crystal; space group; case; functional; remark; result
NaSrMg₂Sn₂P₂₉; Pnma, No. 62; (010) surface, from the bulk band edges; ML-HSE06; -; ionization potential (IP) 5.2 eV
Be impurity in W at T = 600 K; -; -; ML-r2SCAN; -; free energy of grain boundary segregation -1.9 eV
WRe₄C₂N; P1̄, No. 2; -; ML-r2SCAN; -; elastic shear modulus 237 GPa
uranyl chloride; R3̄m, No. 166; -; ML-r2SCAN+rVV10; -; E_f -2.7 eV/atom
SrHf(BO₃)₂; R3̄, No. 148; (21̄1̄3) surface, from the bulk band edges; ML-HSE06; -; ionization potential (IP) 8.1 eV
lead(111)–V-terminated vanadium diboride (0001) interface; -; -; ML-r2SCAN+rVV10; this method failed a lab check; work of separation (WoS) 2.8 J m⁻²
Mg₄O₃S; R3m, No. 160; -; ML-r2SCAN; -; static dielectric constant κ 6.4
Ca2TaN3; C2/c; interstitial N; ML-HSE06; further charges may be stable; (+1/0) charge transition level above the VBM 0.9 eV
Ba₅Sr₃Ti₅Zn₂F₃₀; C2, No. 5; -; ML-r2SCAN+U and HSE06; -; ion-clamped dielectric constant 2.4
orthorhombic perovskite strontium hafnate; Pnma, No. 62; F-on-O substitution; ML-r2SCAN with HSE06 band edges; further charges may be stable; (+1/0) charge transition level above the VBM 5.8 eV
Hf₅Cu₈PtRh₃ intermetallic; P1̄, No. 2; -; ML-r2SCAN; -; plasma energy 3.0 eV
Ca₃PdP₂ (calcium palladium phosphide); C2/c, No. 15; absolute temperature 300 K; ML-r2SCAN; -; isotopically pure κph 2.0 W/m-K
amorphous Cu96Nb4 oxynitride with 50% N; -; -; ML-r2SCAN; a learned potential made the glass; static relative permittivity εr 16
HfTa deposited on a-Al₂O₃; -; -; ML-r2SCAN; "a learned potential made the glass; this method failed a lab check"; Φm,eff 3.7 eV
InGaF₄ (indium gallium fluoride); Cc, No. 9; -; ML-r2SCAN; -; ion-clamped dielectric constant 3.4
largely disordered Mo₃Sb deposited on a-Al₂O₃, with 4.5 O/nm² at the interface; -; -; ML-r2SCAN; "a learned potential made the glass; this method failed a lab check"; Φm,eff 4.7 eV
Ga₇FeN₈ (gallium iron nitride); Cm, No. 8; Fe-on-Ga antisite defect, growth conditions giving the lowest defect formation energy; ML-r2SCAN with HSE06 band edges; further charges may be stable; E_form (EF at midgap) 1.1 eV
AgMg(110)–beryllium aluminate (100) interface; -; -; ML-r2SCAN+rVV10 with HSE06 band edges; -; n-type Schottky barrier height 4.2 eV
Li₄Al₄Zn₂Cd₂Cu₃Ni₃; P3̄m1, No. 164; -; ML-r2SCAN; -; resistivity ρ at 300 K 7 μΩ cm
calcium metaniobate; P4₂/mnm, No. 136; (110) surface, from the bulk band edges; ML-r2SCAN; -; ionization potential (IP) 7.2 eV
KNb0.75Sb0.25O3/K0.5Na0.5Ta0.5Nb0.5O3 on Ba0.5Pb0.5HfO3(001); -; -; an ML model of a dielectric-dependent hybrid with spin–orbit coupling; this method failed a lab check; VBO (KNb₀.₇₅Sb₀.₂₅O₃ relative to K₀.₅Na₀.₅Ta₀.₅Nb₀.₅O₃) -0.1 eV
Mo15CrGe16; Cm; -; ML-r2SCAN; -; bulk modulus B0 184 GPa
β-PbF₂(110) on top of hexagonal strontium(101̄0); -; -; ML-r2SCAN+rVV10; this method failed a lab check; work of interfacial separation 2.2 J m⁻²
Zn2Sn2AsP3; C2; P on As's site, in the growth that favours it most; ML-r2SCAN with HSE06 band edges; further charges may be stable; E_form (EF at midgap) -0.1 eV
hexagonal tungsten carbide (112̄0)/hexagonal silicon nitride (0001); -; -; ML-r2SCAN+rVV10 with HSE06 band edges; this method failed a lab check; n-type Schottky barrier height 3.9 eV
Zn₈Se₇S; F4̄3m, No. 216; -; ML-r2SCAN; -; static dielectric constant κ 9
ruthenium(101̄1)/ML WSi₂N₄ junction; -; -; ML-r2SCAN+rVV10 with HSE06 band edges; this method failed a lab check; n-type Schottky barrier height 0.6 eV
Hf₃TiO₈ (hafnium titanium oxide); P1, No. 1; vacancy-mediated O self-diffusion, ion charge: -2, path: the easiest; ML-r2SCAN on a learned potential's paths; -; migration energy ΔEm 0.7 eV
1T-TaSe₂/ML α-In₂Se₃ (octahedral indium down) junction; -; -; ML-r2SCAN+rVV10 with HSE06 band edges; this method failed a lab check; n-type Schottky barrier height -0.1 eV
orthorhombic RuGa₂(001)/cubic barium telluride (100) stack; -; -; ML-r2SCAN+rVV10 with HSE06 band edges; -; VBO (RuGa₂ relative to BaTe) 1.7 eV
GaCoRh₂C (gallium cobalt rhodium carbide); P4/mmm, No. 123; -; ML-r2SCAN; -; bulk modulus B0 233 GPa
CuAu(101)–lanthanum scandate (100) interface; -; -; ML-r2SCAN+rVV10 with HSE06 band edges; -; n-type Schottky barrier height 2.8 eV